# Learned estimates of DFT results for possibly hypothetical materials (not first-principles results)

crystal & theory & remark & ΔE_form [eV per atom] \\
\hline
amorphous Si33Ga9Se58 & ML-r2SCAN+D3 & a learned potential made the glass & -0.37 \\
amorphous As45Ge12S43 & ML-r2SCAN+D3 & a learned potential made the glass & -0.07 \\
glassy La₂O₃/TiO₂-doped SiO₂ (13.6 mol% La₂O₃ and 10.2 mol% TiO₂) & ML-DFT-r2SCAN & a learned potential made the glass & -3.13 \\
amorphous Al47Ta47Sc6 oxynitride with 6% N & ML-DFT-r2SCAN & a learned potential made the glass & -2.92 \\
glassy Ge₃₀S₆₃Si₇ & ML-r2SCAN+D3 & a learned potential made the glass & -0.34 \\
glassy Ta₂O₅-Y₂O₃-SiO₂ (31.6 mol% Y₂O₃ and 29.1 mol% SiO₂, balance Ta₂O₅) & ML-DFT-r2SCAN & a learned potential made the glass & -3.24 \\
glassy As₃₁Ge₂₄Se₃₅Te₁₀ & ML-r2SCAN+D3 & a learned potential made the glass & -0.02 \\
glassy As₃₀Ge₁₅Se₄₇Te₈ & ML-r2SCAN+D3 & a learned potential made the glass & -0.05 \\
glassy Se₆₃Si₃₇ & ML-r2SCAN+D3 & a learned potential made the glass & -0.38 \\
amorphous Ge32Si9S59 & ML-r2SCAN+D3 & a learned potential made the glass & -0.34 \\
amorphous Si19As31S50 & ML-r2SCAN+D3 & a learned potential made the glass & -0.33 \\
glassy Ge₂₉S₂₉Se₄₂ & ML-r2SCAN+D3 & a learned potential made the glass & -0.19 \\